Estimates for ideal, clean interfaces

ML-predicted r2SCAN+rVV10 gives Pm-3m NbRh3(110) on Cmcm TaB(010) a work of separation of 5.77 J m-2.

ML-predicted r2SCAN+rVV10 predicts that β′-TaRu (101) deposited on WC-type ZrTe (11-20) has a work of separation of 2.39 J m-2.

ML-predicted r2SCAN+rVV10 predicts that hexagonal Ti5Si3 (0001) deposited on trigonal PtS2 (0001) (remark: this method failed a lab check: work of separation) has a work of separation of 2.61 J m-2.

ML-predicted r2SCAN+rVV10 gives monoclinic CuAl (11-2) deposited on tetragonal Hf3Ge2 (110) a work of separation of 3.4 J m-2.

ML-predicted r2SCAN+rVV10 gives P-3m1 Ti2O(0001) on Fm-3m Cu(110) a work of separation of 4.1 J m-2.

ML-predicted r2SCAN+rVV10 predicts that cubic SrSe (100) deposited on orthorhombic BaSiO3 (001) has a work of separation of 0.85 J m-2.

ML-predicted r2SCAN+rVV10 gives orthorhombic LaAsTe (101) deposited on orthorhombic YF3 (010) a work of separation of 0.43 J m-2.

ML-predicted r2SCAN+rVV10 gives TaN (10-11) [P-62m] deposited on monoclinic NbSe3 (001) a work of separation of 1.33 J m-2.

ML-predicted r2SCAN+rVV10 gives I4/mcm Zr2Si(101) on Pmc21 AlInN2(010) [wurtzite (10-10)] (remark: this method failed a lab check: work of separation) a work of separation of 2.97 J m-2.

ML-predicted r2SCAN+rVV10 predicts that the CuPd (110)/B-terminated YB2 (0001) interface (remark: this method has passed no lab check, and failed one on pairs that react) has a work of separation of 4.66 J m-2.

ML-predicted r2SCAN+rVV10 gives ε-Cu15Si4 (100) deposited on rock-salt PaN (100) a work of separation of 2.36 J m-2.

ML-predicted r2SCAN+rVV10 predicts that rhombohedral TlBiTe2 (0001) deposited on rhombohedral Ga2O3 (10-11) has a work of separation of 0.56 J m-2.